Properties predicted by machine learning (not first-principles results):

Calculations on CsTl4Cl5 (cesium thallium chloride) (#71) with ML-r2SCAN+rVV10 yield an enthalpy of formation of -1.40 eV atom⁻¹. With ML-r2SCAN+U, we obtain for Sr2ScO4 (strontium scandium oxide) (#15) (remark: without LO-TO splitting) a highest optical phonon frequency at Γ of 690 cm⁻¹. With ML-r²SCAN, we obtain for Y8RhSn3 (P63mc) a Drude plasma frequency of 1.24 eV. With ML-r2SCAN with HSE06 band edges, we obtain for Pd_{Al} in 2H-silver aluminium oxide (remark: further charges may be stable) a (+/0) thermodynamic transition level above the valence band edge of 1.48 eV. With ML-r2SCAN+rVV10 with HSE06 band edges, we obtain for LiB3O5(100) (Pna2_1)/CaSe(100) (Fm-3m) a valence band offset (film relative to the substrate) of -4.28 eV. Calculations on SnSi2S6 (C2/c) with ML-HSE06 yield a predicted bandgap energy of 2.63 eV. With ML-r2SCAN with HSE06's shift, we obtain for glassy Ta20.8B7.5Hf2.8O68.9 (remark: a learned potential made the glass; this method failed a lab check) a predicted Tauc-plot optical bandgap of 4.79 eV. With ML-r²SCAN, we obtain for Ir2BiSn intermetallic (#160) an elastic shear modulus of 48.8 GPa. With ML-r²SCAN, we obtain for neutral V_{Ho} in AcHo3Te6 (actinium holmium telluride) (#11) (Ho-rich) a formation energy E_f of 5.65 eV. With an ML model of a dielectric-dependent hybrid with spin–orbit coupling, we obtain for SrZr0.25Ti0.75O3/BaTiO3 on CaZrO3(001) (remark: this method failed a lab check) a conduction band offset (second layer relative to the first layer) of -0.21 eV. Calculations on Ti2Ga on β-Ga2O3(010) with ML-r²SCAN yield an interfacial energy per unit area (γ_int) of -0.72 J/m2. With ML-r2SCAN+rVV10, we obtain for amorphous Ta55Hf24Al21 oxide (remark: a learned potential made the glass) a density of 7.38 g/cm^3.